BiCdAs in P-1, No. 2 by ML-r2SCAN+rVV10 → ε2^inter(2 eV) 23
AlScO₂ in P-4m2, No. 115 by ML-r2SCAN+rVV10 and r2SCAN → highest piezoelectric harvester figure of merit 2.5 GPa
TiAlSi in Cmcm by ML-DFT-r2SCAN → (ρλ)_max (worst transport axis) 20 ×10⁻¹⁶ Ω m²
Rh₂IrNi in R3m, No. 160 by ML-DFT-r2SCAN → bulk modulus 281 GPa
MgNaP₃O₉ in P-6c2, No. 188 by ML-DFT-r2SCAN → effective hole mass parallel to the ab plane 10 m_0
AlCl4 in C2/m by ML-r2SCAN+rVV10 shifted to the HSE06 gap → E_onset (direct absorption, α = 10/μm) 6.5 eV
CdK₃Cl₅ in I4/mcm, No. 140 by ML-r2SCAN+rVV10 → effective hole mass parallel to the ab plane 3 m_0
SbP3O4F12 in P21/c by ML-r2SCAN+rVV10 → vibrational free energy at 600 K -39 meV/atom